Surrogate-model predictions for possibly hypothetical materials.

Calculations on double-layer InS with ML-r²SCAN+rVV10 (remark: this method failed a lab check) yield a work of adhesion (W_ad) of 0.244 J/m^2. With ML-r²SCAN+rVV10, we obtain for double-layer NiGeS3 (remark: this method failed a lab check) a work of adhesion (W_ad) of 0.281 J/m^2. With ML-r²SCAN+rVV10, we obtain for double-layer TaFeTe4 (remark: this method failed a lab check) a work of adhesion (W_ad) of 0.360 J/m^2. With ML-r²SCAN+rVV10, we obtain for double-layer HgAl2S4 (remark: this method failed a lab check) a work of adhesion (W_ad) of 0.358 J/m^2. Calculations on double-layer CaSb2S4 with ML-r²SCAN+rVV10 (remark: this method failed a lab check) yield a work of adhesion (W_ad) of 0.305 J/m^2. With ML-r²SCAN+rVV10, we obtain for double-layer ReSeTe (remark: this method failed a lab check) a work of adhesion (W_ad) of 0.336 J/m^2. Calculations on bilayer SrI2O4 with ML-r²SCAN+rVV10 (remark: this method failed a lab check) yield a work of adhesion (W_ad) of 0.457 J/m^2. Calculations on double-layer ZrCl with ML-r²SCAN+rVV10 (remark: this method failed a lab check) yield a work of adhesion (W_ad) of 0.271 J/m^2.